{"compound": "Yb2NpO6", "space_group": "P42/mnm", "method": "ML-r2SCAN+U", "vibrational Helmholtz free energy at 100 K [meV per atom]": 54.6}
{"compound": "Pm-3m CuAu3(111) on P-3m1 TiTe2(0001)", "method": "ML-r2SCAN+rVV10", "contact potential Vc [eV]": 0.15}